Surrogate-model predictions

Calculations on cubic FeNi3(110) deposited on full-Heusler Co2FeAl(111) with ML-estimated r2SCAN+rVV10 yield a work of separation of 5.32 J/m².

With ML-estimated r2SCAN+rVV10, we obtain for face-centered cubic Pb(111) deposited on rhombohedral KSmS2(10-14) (remark: this method failed a lab check: work of separation) a work of separation of 0.47 J/m².

Calculations on A15 W(110) deposited on cubic YbHg(110) with ML-estimated r2SCAN+rVV10 yield a work of separation of 2.9 J/m².

With ML-estimated r2SCAN+rVV10, we obtain for Cmcm NbB(010) on Fm-3m KCl(100) (remark: this method failed a lab check: work of separation) a work of separation of 0.38 J/m².

Calculations on rhombohedral Ba2NF(0001) deposited on orthorhombic Ag2BaSnSe4(010) with ML-estimated r2SCAN+rVV10 yield a work of separation of 0.84 J/m².

Calculations on rhombohedral RbLuS2(0001) deposited on rhombohedral Al2O3(0001) with ML-estimated r2SCAN+rVV10 yield a work of separation of 0.52 J/m².

Calculations on Pm-3n W(100) on C2/m NbTe2(10-1) with ML-estimated r2SCAN+rVV10 yield a work of separation of 2.11 J/m².

With ML-estimated r2SCAN+rVV10, we obtain for Pm-3m LaMg(100) on R-3m Ba3Nb2O8(01-12) (remark: this method failed a lab check: work of separation) a work of separation of 0.96 J/m².